Estimates, from a fitted model

# ML-estimated stiffness coefficient C12 [GPa]; ML-estimated thermal conductivity [W/m·K]; ML-estimated atomic volume [Å³]; ML-estimated bulk modulus [gigapascals]; ML-estimated formation enthalpy [eV/atom]
Pm-3m Ni3.04Al0.88Ta0.0752Nb0.0048: 150 21.4 11.4 181 -0.40
Na$_{2}$PtPb$_{3}$Br$_{12}$: 14 0.411 31 17.6 -1.0
F$_{2}$: 3.6 2.33 15.2 4.01 -0.22
V$_{3}$O (No. 221): 150 17.5 11.5 216 -1.1
NaMnO$_{4}$: 15 2.72 14.1 24.3 -1.4
Ba$_{2}$TeBr$_{2}$Cl$_{6}$: 13 0.428 31 21.0 -1.8
Zr0.7Mo0.3: 100 11.4 21 119 -0.09
YNi$_{2}$Ge$_{2}$Co: 90 14.7 14.9 133 -0.60